Surrogate-model predictions

[ML-estimated r2SCAN+rVV10] Al(111) on SiO2(111) (α-cristobalite structure) (remark: this method failed a lab check: a work of adhesion's change between two substrates): separation work = 0.82 J/m²
[ML-estimated r2SCAN+rVV10] Cmcm AgCuS(110)/R-3m RbLaS2(10-11): ideal work of separation (W_sep) = 0.75 J/m²
[ML-estimated r2SCAN+rVV10] I-4 Zr3Te(100) on P4/nmm BiOCl(001) (remark: this method failed a lab check: work of separation): ideal work of separation (W_sep) = 0.96 J/m²
[ML-estimated r2SCAN+rVV10] P63/mmc MnSb(10-10)/P42/mnm IrO2(110): ideal work of separation (W_sep) = 1.99 J/m²